According to ML-r2SCAN+U, LiFe2F6 in P42nm (at 300 K) has a k_L (no isotope scattering) of 4 W m⁻¹ K⁻¹. According to ML-r2SCAN, Sr5Ga6O14 in Cmc21, no. 36 has a mean κ_lat at 300 K with no phonon–isotope scattering (r2SCAN phonon BTE) of 1.8 W m⁻¹ K⁻¹. According to ML-r2SCAN, Al2Te3 in Cc (at 300 K) has a k_L (no isotope scattering) of 4 W m⁻¹ K⁻¹. According to ML-r2SCAN+rVV10, Ta2FeRuAs2 in Pm has a mean κ_lat at 300 K with no phonon–isotope scattering (r2SCAN phonon BTE) of 21 W m⁻¹ K⁻¹. At the ML-r2SCAN level, RbTlPtF6 in P312, no. 149 (temperature: 300) shows a mean κ_lat at 300 K with no phonon–isotope scattering (r2SCAN phonon BTE) of 0.5 W m⁻¹ K⁻¹. According to ML-r2SCAN, Zr3GeO8 in Immm, no. 71 (at 300 K) has a k_L (no isotope scattering) of 7 W m⁻¹ K⁻¹. At the ML-r2SCAN level, RaMg3HfN4 in Cm (at 300 K) shows a k_L (no isotope scattering) of 7 W m⁻¹ K⁻¹. At the ML-r2SCAN+rVV10 level, W2MoSe3S3 in Cmc21, no. 36 (at 300 K) shows a k_L (no isotope scattering) of 53 W m⁻¹ K⁻¹.